Machine-learning estimates, not calculations

Task: estimate the ML-predicted r2SCAN+rVV10 result for GaGeTe(0001) (R-3m) with a CaI2(0001) (P-3m1) overlayer.
Answer: interfacial work of separation 0.15 J m⁻²

Q: What does ML-predicted r2SCAN+rVV10 give for CdP2(100) (Pna2_1) with an AlGaN2(100) (Pmc2_1) [wurtzite (11-20)] overlayer?
A: The interfacial work of separation is 1.03 J m⁻².

Q: What does ML-predicted r2SCAN+rVV10 give for YCrO3(100) (Pnma) with a TeO3(01-12) (R-3c) overlayer?
A: The interfacial work of separation is 2.66 J m⁻².

Task: estimate the ML-predicted r2SCAN+rVV10 result for Sc(0001) on Zr-terminated SrZrO3(010) (orthorhombic perovskite structure) (remark: this method failed a lab check: a work of adhesion's change between two substrates).
Answer: interfacial work of separation 1.85 J m⁻²

Q: What does ML-predicted r2SCAN+rVV10 give for In(001) (I4/mmm) with a W2C(111) (Pbcn) overlayer?
A: The interfacial work of separation is 2.76 J m⁻².

Q: What does ML-predicted r2SCAN+rVV10 give for CdO(100) (Fm-3m) with a VNi3(001) (I4/mmm) overlayer (remark: this method failed a lab check: work of separation)?
A: The interfacial work of separation is 3.69 J m⁻².

Q: What does ML-predicted r2SCAN+rVV10 give for InGaN2(010) (Pmc2_1) [wurtzite (10-10)] with a HfIr3(100) (Pm-3m) overlayer (remark: this method failed a lab check: work of separation)?
A: The interfacial work of separation is 3.11 J m⁻².

Task: estimate the ML-predicted r2SCAN+rVV10 result for HfO2(100) (Pca2_1) with a Cd2GeAs4(001) (Pnma) overlayer.
Answer: interfacial work of separation 0.65 J m⁻²

Q: What does ML-predicted r2SCAN+rVV10 give for Ti3Al(0001) (P6_3/mmc) with a Th(100) (Fm-3m) overlayer?
A: The interfacial work of separation is 2.98 J m⁻².

Task: estimate the ML-predicted r2SCAN+rVV10 result for Nb4O5(100) (P4_2/nmc) with a Co2FeSi(110) (Fm-3m) overlayer.
Answer: interfacial work of separation 3.78 J m⁻²

Q: What does ML-predicted r2SCAN+rVV10 give for LaOF(001) (P4/nmm) with a LaS(100) (Fm-3m) overlayer (remark: this method failed a lab check: work of separation)?
A: The interfacial work of separation is 1.49 J m⁻².

Task: estimate the ML-predicted r2SCAN+rVV10 result for Zr(0001) on C(0001) (graphite structure) (remark: this method failed its lab check).
Answer: interfacial work of separation 1.19 J m⁻²

Q: What does ML-predicted r2SCAN+rVV10 give for CuSe2(010) (Pnnm) with a V6Si5(010) (Ibam) overlayer?
A: The interfacial work of separation is 2.95 J m⁻².

Task: estimate the ML-predicted r2SCAN+rVV10 result for Ni(001) on Nb2O5(111) (B-type pentoxide structure) (remark: this method failed a lab check: a work of adhesion's change between two substrates).
Answer: interfacial work of separation 1.71 J m⁻²

Q: What does ML-predicted r2SCAN+rVV10 give for K2PdCl4(100) (P4/mmm) with a Mo(110) (Im-3m) overlayer (remark: this method failed a lab check: work of separation)?
A: The interfacial work of separation is 0.98 J m⁻².

Task: estimate the ML-predicted r2SCAN+rVV10 result for Rb2PtS2(011) (Immm) with a Cu2MgSiSe4(110) (Pmn2_1) overlayer.
Answer: interfacial work of separation 0.46 J m⁻²